Estimates from a network trained on simulations for real and hypothetical materials (not first-principles results):

With an ML model of a dielectric-dependent hybrid + SOC, we obtain for a β-(AlxGa1−x)2O3 (x = 0.75)/β-AlGaO3 heterostructure (substrate: β-Al1.25Ga0.75O3(001)) (remark: this method failed a lab check) a hole barrier from the first layer into the second of -0.17 eV. With ML-r2SCAN+rVV10, we obtain for Nb2 Se9 (space group #2) (at 300 K) an isotopically pure lattice thermal conductivity of 1.32 W/(m K). With ML-DFT-PBEsol, we obtain for AgNb3Ru3Te8 (space group R3) a formation energy of -0.30 eV/atom. With an ML model of the study of a defect (r2SCAN, against HSE06's band edges), we obtain for B on C's site in Ca2H2(CN2) (space group P-3m1) (remark: further charges may be stable) a defect's formation energy in mid-gap, under the growth that favours it of 0.98 eV. With ML-r2SCAN+U, we obtain for F11 Mn6 O1 (space group #1) a hole mass of 6.9 m_e. Calculations on SrMo2 (space group P2/c) with ML-r2SCAN+rVV10 yield a plasma frequency of 3.25 eV. With ML-r2SCAN with HSE06 band edges, we obtain for a vacancy on the Ce sublattice (V_{Ce}) in Ce3 Ge1 Na1 S7 (space group #173) (remark: further charges may be stable) a transition level above valence band (0/-1) of 0.95 eV. Calculations on a β-Ga2O3/β-Al0.25In0.5Ga1.25O3 heterostructure (substrate: β-AlGaO3(010)) with an ML model of a dielectric-dependent hybrid + SOC (remark: this method failed a lab check) yield an electron barrier from the first layer into the second of -0.39 eV. With ML-DFT (r2SCAN), we obtain for As2 Fe1 Hf2 (space group #194) a plasma frequency of 2.09 eV. Calculations on GaAs/GaP on AlAs(001) with ML-HSE06 + SOC (remark: this method failed a lab check) yield an electron barrier from the first layer into the second of 0.04 eV. With ML-DFT (r2SCAN), we obtain for F6 Fe1 Fr1 Zn1(11-20) (space group #163) a surface energy of 0.36 J/m2. Calculations on TaB on InP(001) with ML-DFT (r2SCAN) yield an interface energy of 1.49 J/m². With ML-r2SCAN+rVV10 with HSE06 band edges, we obtain for monolayer arsenene/nickel(111) (remark: this method failed a lab check) an electron barrier of 0.86 eV. With an ML model of the study of a defect (r2SCAN, against HSE06's band edges), we obtain for a Si-on-Sb substitution (Si_{Sb}) in Ag3 S4 Sb1 (space group #31) (remark: further charges may be stable) a defect's formation energy in mid-gap, under the growth that favours it of 0.37 eV. Calculations on Sb3 Y1 Zr2 (space group #71) with ML-DFT (r2SCAN) yield a bulk modulus of 84 GPa. With ML-DFT (r2SCAN), we obtain for In5 Ni4 Y2 (space group #69) a formation energy of -0.35 eV/atom. Calculations on Ag1 Al1 Cu1 S4 Zn1 (space group #82) with ML-hybrid DFT (HSE06) yield an estimated band gap of 0.00 eV. With ML-r2SCAN+U, we obtain for La3 Np2 O14 Y3 (space group #67) a formation energy of -3.77 eV/atom. With an ML model of a dielectric-dependent hybrid + SOC, we obtain for a β-AlxIn1−xGaO3 (x = 0.75)/β-Al0.5In0.25Ga1.25O3 heterostructure (substrate: β-Al0.75In0.25GaO3(001)) (remark: this method failed a lab check) a hole barrier from the first layer into the second of -0.09 eV. With ML-DFT (r2SCAN), we obtain for Cu1 H2 (space group #225) a bulk modulus of 103 GPa. With an ML model of the study of a defect (r2SCAN, against HSE06's band edges), we obtain for interstitial H in Ag2CuPSe4 (space group I-4) (remark: further charges may be stable) a defect's formation energy in mid-gap, under the growth that favours it of 1.51 eV. Calculations on rubidium tellurate (space group #40) with ML-DFT (r2SCAN) yield an estimated band gap of 3.54 eV. Calculations on tetragonal zirconia-type hafnium oxide (001) with a potassium(110) overlayer with ML-r2SCAN+rVV10 (remark: this method failed a lab check) yield a work of separation of 0.55 J/m². With ML-DFT (r2SCAN), we obtain for Pt on AlSb(001) an interface energy of -2.96 J/m². Calculations on K2 Li1 Na1 Pu2 S6 (space group #12) with ML-DFT (r2SCAN) yield a formation energy of -1.71 eV/atom. With ML-r2SCAN+rVV10, we obtain for monolayer zirconium nitride chloride/tin(101) a unrelaxed work of separation of 0.26 J/m². Calculations on Al1 Ga1 Hf8 Si1(001) (space group #44) with ML-r2SCAN+rVV10 yield a surface energy of 2.19 J/m2. Calculations on Pm-3m LaB6(111) on R-3m Ba3P2O8(0001) with ML-r2SCAN+rVV10 with HSE06 band edges (remark: this method failed a lab check) yield an electron barrier of 3.80 eV. Calculations on Li1 Pb1 Te2(131) (space group #65) with ML-r2SCAN+rVV10 yield a work function of 4.83 eV. With ML-hybrid DFT (HSE06), we obtain for Ca4 Ge1 Mo4 O20 Y2(110) (space group #139) (from the bulk band edges) an ionization potential of 5.95 eV. Calculations on non-crystalline Fe0.56B0.29Si0.15 with ML-DFT (r2SCAN) (remark: a learned potential made the glass) yield a density of 6.53 g/cm³. With ML-DFT (r2SCAN), we obtain for NdCd3P15Os4Pt15 (space group P2/m) a resistivity at 300 K of 52 μΩ cm.